Surrogate-model predictions

monoclinic HfO2 [P21/c], interstitial Fe next to interstitial O by ML-estimated HSE => pair binding energy (isolated defects minus complex) for Fermi energy at mid-gap 1.17 eV
diamond-cubic Ge [Fd-3m], sodium interstitial paired with a substitutional aluminum dopant by estimated HSE => pair binding energy (isolated defects minus complex) for (Al_Ge-Na_i)[0] formed from Al_Ge[−] + Na_i[+] 0.38 eV
HfZrO4 [Pc], Fe on Hf's site next to Mg on Hf's site, an ordered alloy by estimated HSE => pair binding energy (isolated defects minus complex) for neutral pair from neutral constituents 0.78 eV
sapphire (Al2O3), cobalt interstitial paired with a gallium dopant on an aluminum site by ML-HSE => pair binding energy (isolated defects minus complex) for (Ga_Al-Co_i)[2−] formed from Ga_Al[2−] + Co_i[0] 1.12 eV
wurtzite GaN [P63mc], interstitial Cl next to interstitial O by ML-estimated HSE => pair binding energy (isolated defects minus complex) for Fermi energy at mid-gap 0.94 eV
c-In2O3, nitrogen interstitial paired with a titanium dopant on an indium site by ML-predicted HSE => pair binding energy (isolated defects minus complex) for neutral pair from neutral constituents 1.4 eV
diamond cubic Si [Fd-3m], Pt on Si's site next to interstitial N by estimated HSE => pair binding energy (isolated defects minus complex) for neutral pair from neutral constituents 1.47 eV
cubic O3Sc2 [Ia-3], gallium dopant on a scandium site paired with a calcium dopant on a scandium site by ML-estimated HSE => pair binding energy (isolated defects minus complex) for (Ca_Sc-Ga_Sc)[−] formed from Ca_Sc[−] + Ga_Sc[0] 0.17 eV
wurtzite AlN [P63mc], Ca on Al's site next to P on Al's site by surrogate HSE => pair binding energy (isolated defects minus complex) for (Ca_Al-P_Al)[2+] formed from Ca_Al[0] + P_Al[2+] 0.64 eV
zinc-blende SeZn [F-43m], phosphorus dopant on a selenium site paired with a fluorine dopant on a selenium site by ML-HSE => pair binding energy (isolated defects minus complex) for neutral pair from neutral constituents 2.77 eV
4H-SiC [P63mc], B on Si's site next to O on Si's site by estimated HSE => pair binding energy (isolated defects minus complex) for neutral pair from neutral constituents 1.94 eV
monoclinic ZrO2 [P21/c], N on O's site next to interstitial C by ML-HSE => pair binding energy (isolated defects minus complex) for (N_O-C_i)[3−] formed from N_O[−] + C_i[2−] -0.26 eV
c-BN, sodium interstitial paired with a silicon dopant on a nitrogen site by estimated HSE => pair binding energy (isolated defects minus complex) for (Si_N-Na_i)[3+] formed from Si_N[2+] + Na_i[+] -0.59 eV
CuAu-I ordered InGaAs2 [P-4m2], Ag on Ga's site next to P on As's site, an ordered alloy by estimated HSE => pair binding energy (isolated defects minus complex) for Fermi energy at the valence band edge 0.24 eV
alpha-quartz O2Si [P3221], oxygen vacancy paired with a silicon-on-oxygen antisite by ML-predicted HSE => pair binding energy (isolated defects minus complex) for Fermi energy at the conduction band edge 1.31 eV
beta-Ga2O3 [C2/m], Te on O's site next to Zn on Ga's site by ML-HSE => pair binding energy (isolated defects minus complex) for neutral pair from neutral constituents 1.44 eV
beta-Si3N4 [P63/m], vacancy of Si next to interstitial Fe by ML-estimated HSE => pair binding energy (isolated defects minus complex) for (V_Si-Fe_i)[2−] formed from V_Si[3−] + Fe_i[+] 4.83 eV
cubic BAs [F-43m], interstitial K next to interstitial O by ML-HSE => pair binding energy (isolated defects minus complex) for (K_i-O_i)[+] formed from K_i[+] + O_i[0] 0.43 eV
alpha-quartz GeO2 [P3121], Mg on Ge's site next to interstitial Na by estimated HSE => pair binding energy (isolated defects minus complex) for (Mg_Ge-Na_i)[0] formed from Mg_Ge[−] + Na_i[+] 1.42 eV
molybdenite (MoS2) [P63/mmc], nickel interstitial paired with a phosphorus dopant on a sulfur site by ML-estimated HSE => pair binding energy (isolated defects minus complex) for Fermi energy at the conduction band edge 0.24 eV
tetragonal O3SrTi, silicon dopant on a titanium site paired with a silicon dopant on a strontium site by ML-predicted HSE => pair binding energy (isolated defects minus complex) for neutral pair from neutral constituents 0.05 eV
cubic AlAs, arsenic vacancy paired with a copper dopant on an aluminum site by ML-HSE => pair binding energy (isolated defects minus complex) for neutral pair from neutral constituents 2.46 eV
MgO [Fm-3m], vanadium interstitial paired with a gallium dopant on a magnesium site by ML-predicted HSE => pair binding energy (isolated defects minus complex) for (Ga_Mg-vanadium_i)[+] formed from Ga_Mg[+] + vanadium_i[0] 0.91 eV